Predictions of a model fitted to DFT.

With ML-r2SCAN with HSE06's shift, we obtain for amorphous tantalum zirconium yttrium oxide (Zr/(Ta+Zr+Y) = 0.41, Y/(Ta+Zr+Y) = 0.11) (remark: a learned potential made the glass; this method failed a lab check) an estimated Tauc bandgap E_g of 4.83 eV.
Calculations on amorphous LaPON (30.7 at.% La, 11.9 at.% P, 20.7 at.% O and 36.7 at.% N) with ML-r2SCAN with HSE06's shift (remark: a learned potential made the glass; this method failed a lab check) yield an estimated Tauc bandgap E_g of 3.05 eV.
Calculations on amorphous Hf70Co30 oxynitride with 50% N with ML-r2SCAN with HSE06's shift (remark: a learned potential made the glass; this method failed a lab check) yield an estimated Tauc bandgap E_g of 3.04 eV.
Calculations on amorphous SiLaON (31.7 at.% Si, 11.1 at.% La, 11.4 at.% O and 45.7 at.% N) with ML-r2SCAN with HSE06's shift (remark: a learned potential made the glass; this method failed a lab check) yield an estimated Tauc bandgap E_g of 4.07 eV.
Calculations on amorphous AlZrON (33.5 at.% Al, 10.6 at.% Zr, 24.6 at.% O and 31.3 at.% N) with ML-r2SCAN with HSE06's shift (remark: a learned potential made the glass; this method failed a lab check) yield an estimated Tauc bandgap E_g of 3.68 eV.
With ML-r2SCAN with HSE06's shift, we obtain for amorphous Zr66Ni34 oxide (remark: a learned potential made the glass; this method failed a lab check) an estimated Tauc bandgap E_g of 4.70 eV.
Calculations on amorphous Zr33Te35Se32 with ML-r2SCAN with HSE06's shift (remark: a learned potential made the glass; this method failed a lab check) yield an estimated Tauc bandgap E_g of 1.39 eV.
Calculations on amorphous titanium hafnium scandium oxide (Hf/(Ti+Hf+Sc) = 0.41, Sc/(Ti+Hf+Sc) = 0.08) with ML-r2SCAN with HSE06's shift (remark: a learned potential made the glass; this method failed a lab check) yield an estimated Tauc bandgap E_g of 4.20 eV.
With ML-r2SCAN with HSE06's shift, we obtain for amorphous Sb-S-Se-Ge (30 at.% S, 30 at.% Se and 7 at.% Ge, balance Sb) (remark: a learned potential made the glass; this method failed a lab check) an estimated Tauc bandgap E_g of 1.67 eV.
Calculations on amorphous aluminum scandium oxide (Al0.6Sc0.4O1.5) with ML-r2SCAN with HSE06's shift (remark: a learned potential made the glass; this method failed a lab check) yield an estimated Tauc bandgap E_g of 5.79 eV.
Calculations on amorphous Se-As-W (27 at.% As and 20 at.% W, balance Se) with ML-r2SCAN with HSE06's shift (remark: a learned potential made the glass; this method failed a lab check) yield an estimated Tauc bandgap E_g of 1.59 eV.
With ML-r2SCAN with HSE06's shift, we obtain for amorphous Te-Si-In (26 at.% Si and 17 at.% In, balance Te) (remark: a learned potential made the glass; this method failed a lab check) an estimated Tauc bandgap E_g of 1.04 eV.
With ML-r2SCAN with HSE06's shift, we obtain for amorphous hafnium zirconium strontium oxide (Zr/(Hf+Zr+Sr) = 0.2, Sr/(Hf+Zr+Sr) = 0.08) (remark: a learned potential made the glass; this method failed a lab check) an estimated Tauc bandgap E_g of 5.36 eV.
Calculations on amorphous Ge35Ti27Al22Zr16 oxynitride with 53% N with ML-r2SCAN with HSE06's shift (remark: a learned potential made the glass; this method failed a lab check) yield an estimated Tauc bandgap E_g of 3.15 eV.
Calculations on amorphous Si75N25 oxynitride with 62% N with ML-r2SCAN with HSE06's shift (remark: a learned potential made the glass; this method failed a lab check) yield an estimated Tauc bandgap E_g of 4.46 eV.
Calculations on amorphous Se-Mg (43 at.% Mg, balance Se) with ML-r2SCAN with HSE06's shift (remark: a learned potential made the glass; this method failed a lab check) yield an estimated Tauc bandgap E_g of 2.87 eV.
Calculations on amorphous aluminum silicon germanium lithium oxide (Si/(Al+Si+Ge+Li) = 0.27, Ge/(Al+Si+Ge+Li) = 0.12, Li/(Al+Si+Ge+Li) = 0.11) with ML-r2SCAN with HSE06's shift (remark: a learned potential made the glass; this method failed a lab check) yield an estimated Tauc bandgap E_g of 5.32 eV.
Calculations on amorphous Ge24Mg22Te30Se24 with ML-r2SCAN with HSE06's shift (remark: a learned potential made the glass; this method failed a lab check) yield an estimated Tauc bandgap E_g of 1.25 eV.
With ML-r2SCAN with HSE06's shift, we obtain for amorphous GaAlON (34.4 at.% Ga, 7.6 at.% Al, 48.2 at.% O and 9.9 at.% N) (remark: a learned potential made the glass; this method failed a lab check) an estimated Tauc bandgap E_g of 3.26 eV.
Calculations on amorphous PbMgZrON (24.1 at.% Pb, 22.2 at.% Mg, 3 at.% Zr, 47.7 at.% O and 3 at.% N) with ML-r2SCAN with HSE06's shift (remark: a learned potential made the glass; this method failed a lab check) yield an estimated Tauc bandgap E_g of 2.87 eV.
With ML-r2SCAN with HSE06's shift, we obtain for amorphous Si72Ca19Te9 oxide (remark: a learned potential made the glass; this method failed a lab check) an estimated Tauc bandgap E_g of 5.12 eV.
Calculations on amorphous Hf67Ba33 oxide with ML-r2SCAN with HSE06's shift (remark: a learned potential made the glass; this method failed a lab check) yield an estimated Tauc bandgap E_g of 5.41 eV.
With ML-r2SCAN with HSE06's shift, we obtain for amorphous Ga69Mg17Al14 oxynitride with 41% N (remark: a learned potential made the glass; this method failed a lab check) an estimated Tauc bandgap E_g of 2.94 eV.
Calculations on amorphous tin tungsten zinc oxide (W/(Sn+W+Zn) = 0.29, Zn/(Sn+W+Zn) = 0.13) with ML-r2SCAN with HSE06's shift (remark: a learned potential made the glass; this method failed a lab check) yield an estimated Tauc bandgap E_g of 3.54 eV.